# Estimates from a network trained on simulations for materials that may not exist

* MgRu5Ga6 (Immm), (017) surface: ML-RPBE E_ads(H) from RPBE -0.51 eV